These calculated values have been blurred a little, so none is exact

compound	space group	case	functional	remark	result
germanium	-	Bi substituting for Ge paired with C on the Ge site	approximate HSE06	-	0/-1 charge-state transition energy above the VBM 0.86 eV
bixbyite Sc2O3	-	Si_Sc-Si_Sc complex	approximate HSE06	-	ε(0/-2) above the valence band maximum 4.74 eV
α-quartz SiO2	P3221	Al_Si-K_i complex	approximate HSE06	the host may rearrange around Al_Si–K_i(-2); some electrons of Al_Si–K_i(-2) may be the host's own; the host may rearrange around K_i(-1)	pair binding energy (Al_Si(-1) + K_i(-1) → Al_Si–K_i(-2)) -0.23 eV
monoclinic HfO2	-	complex of substitutional carbon on the oxygen sublattice and a calcium atom occupying a hafnium site	approximate HSE06	-	complex binding energy, C_O(+1) + Ca_Hf(-2) → C_O–Ca_Hf(-1) 1.3 eV